Machine-learning estimates, not calculations

Formula & Case & Method & Result \\
\hline
SiC & Ca_C-V_C pair carrying total charge +2, 3C & ML-estimated r2SCAN & hopping barrier for long-range diffusion 5.28 eV \\
monoclinic Ga2O3 & F on O's site next to Re on Ga's site & ML-predicted HSE06 & charge-conserving binding energy for F_O(+1) + Re_Ga(+3) → F_O–Re_Ga(+4) -1.36 eV \\